Estimates from a network trained on simulations for known or invented materials (not first-principles results).

Calculations on Rb3H2PuCl9 [P42cm] with ML-r2SCAN+rVV10 yield a conduction-band effective mass of 25.3 m0.

Calculations on the RbLuS2 (0001)/CuBSe2 (101) interface with ML-r2SCAN+rVV10 (remark: this method failed a lab check) yield an interfacial work of separation of 0.29 J/m².

Calculations on Al on Hf's site in Hf2N2Se [P63/mmc] with ML-HSE (remark: further charges may be stable) yield a (1-/0) charge transition level above the VBM of 0.00 eV.

Calculations on In0.0625Al0.75Ga0.1875N/In0.125Ga0.875N on GaN(10−10) with ML-HSE06 with spin–orbit coupling (remark: this method failed a lab check) yield a conduction band offset (In0.125Ga0.875N relative to In0.0625Al0.75Ga0.1875N) of -0.88 eV.

With an ML model of the study of a defect (r2SCAN, against HSE06's band edges), we obtain for the point defect Se_i in SnSi3 [P-4m2] (remark: further charges may be stable) a ΔHf of the defect at EF = E_VBM + Eg/2 in its most favorable growth limit of 2.77 eV.

With ML-r²SCAN, we obtain for a (103) slab of CaLaCoN2 [Pnma] (from the bulk band edges) an ionization energy of 2.98 eV.

Calculations on Na2Mg2(SeO4)3 [P2_13] with ML-HSE yield a high-frequency relative permittivity of 2.49.

With ML-r²SCAN, we obtain for CsCrO3Cl [Pnma] a mh* of 11.0 m0.

With ML-r²SCAN, we obtain for Cs2SmReSb4 [Pmn21] a r2SCAN-calculated ε_inf of 9.0.

With ML-r²SCAN, we obtain for a (11-20) slab of Ni4SbAsPN [R3m] a surface formation energy of 0.83 J/m².

Calculations on B7AsP6 [R3m] (carriers: holes) with ML-HSE06 with spin-orbit coupling where it matters, averaged at 300 K, over all directions yield a HSE06 mean hole effective mass mh* of 0.37 m0.

With ML-r2SCAN+rVV10, we obtain for strontium vanadate fluorapatite (Sr5V3O12F) a G-modulus of 35.4 GPa.

Calculations on a (0001) slab of Mg2BaO3 [P-3m1] (from the bulk band edges) with ML-HSE yield an ionization energy of 3.20 eV.

Calculations on BaLaN [P3m1] with ML-r2SCAN+rVV10 yield a ΔHf of -0.85 eV atom⁻¹.

With ML-r2SCAN+rVV10, we obtain for a (101) slab of HgBiTe [Pnnm] a workfunction of 4.44 eV.

With ML-r2SCAN+rVV10, we obtain for K2LiInAs2 [Ibam] a mh* of 0.84 m0.